Output of a DFT surrogate for known or invented materials (not calculations).

[ML-r²SCAN+rVV10] CuSBr [#164]: elastic shear modulus = 14.3 GPa
[ML-r2SCAN] Sr4Ge3PdPtRh [#42]: bulk modulus = 57 GPa
[ML-r²SCAN+rVV10] Cs4NaLiBi2Br12 [P-1]: average electron effective mass = 0.88 m₀
[ML-HSE06] Zn3V4(TaO4)6 [#2], (0 0 1) surface, from the bulk band edges: E_vac − E_VBM = 6.09 eV
[ML-r2SCAN] Ca4V2O9 [#176]: estimated band gap Eg = 3.25 eV
[ML-HSE06] α-pentalithium aluminate, iron substituting for lithium (remark: further charges may be stable): acceptor ionization energy (0/1−) = 6.36 eV
[ML-HSE06] Ba4Se3S [#166], (11-26) surface, from the bulk band edges: E_vac − E_VBM = 4.92 eV
[ML-r²SCAN+rVV10 with HSE06 band edges] tetragonal MoO2 (001) contact on orthorhombic SrH2 (001), coincidence cell 3 (remark: this method failed a lab check): φBn = 1.80 eV
[ML-r²SCAN+U] Ba2InWO6 [#139]: elastic shear modulus = 74 GPa
[ML-r²SCAN+rVV10 with HSE06 band edges] trigonal CaMg2As2 (0001) covered by cubic HfO2 (111), coincidence cell 2: hole barrier from HfO2 into CaMg2As2 = -3.99 eV
[ML-r²SCAN+rVV10] Si-terminated Ti3SiC2 (0001)/Au (111) interface (remark: this method failed a lab check): work of separation (WoS) = 2.61 J m-2
[ML-r²SCAN with HSE06 band edges] lithium metatantalate [#161], titanium substituting for tantalum, under the most favorable growth conditions for the defect (remark: further charges may be stable): defect formation energy at mid-gap = 0.29 eV
[ML-r²SCAN+rVV10] HfTaPd6 [#38], (0 1 1) surface: WF = 4.69 eV
[an ML model of the study of adsorption in HSE06 (starting from r²SCAN's structures)] RhBeGe2 [#31], (0 1 0) surface: HSE06 adsorption energy of O = -0.23 eV
[ML-r²SCAN with HSE06's shift] non-crystalline Se-S-Ge (27 at.% S and 24 at.% Ge, balance Se) (remark: a learned potential made the glass; this method failed a lab check): estimated optical band gap (Tauc) = 1.95 eV
[ML-r2SCAN] a-SiO2/(Lu,Nd)Ox/a-HfO2 (Lu:Nd = 50:50 in the interlayer) (remark: a learned potential made the glass; this method failed a lab check; the HfO2 is largely crystalline): Vt shift = -0.416 V
[ML-r²SCAN+rVV10] bilayer of CrSTe3 (remark: this method failed a lab check): interlayer separation energy = 0.346 J m-2
[an ML model of a dielectric-dependent hybrid + spin-orbit coupling] interface of BaTiO3 with BiAlO3, strained to NaNbO3 (001) (remark: this method failed a lab check): electron barrier from BaTiO3 into BiAlO3 = 0.01 eV
[ML-r2SCAN] Ca3Au4Sn4 [#71]: plasma energy = 4.07 eV
[ML-RPBE] ZrZn2In [#123], (1 1 3) surface: ΔE_ads(CO) at the RPBE level = -1.49 eV
[ML-r2SCAN] Y4InN5 [#12]: bulk modulus = 168 GPa
[ML-HSE06] AgZn2GaTe4 [I-42m], Ga on Zn's site (remark: further charges may be stable): (1+/0) CTL above the VBM = 1.59 eV
[ML-r²SCAN+U and HSE06] CdNiO2 [#141]: static dielectric constant = 15.8
[ML-r²SCAN with HSE06 band edges] MoSi2 on β-Ga2O3(010) (remark: this method failed a lab check): φBn = 0.39 eV